According to ML-DFT-r2SCAN, the (11-23) surface of Ba2RhPdGa6 (R-3m) has a surface energy of 0.9 J/m2.

According to ML-r2SCAN+rVV10, the (010) face of AgB3GaIr9Y3 (Cm) has a surface energy of 2.4 J/m2.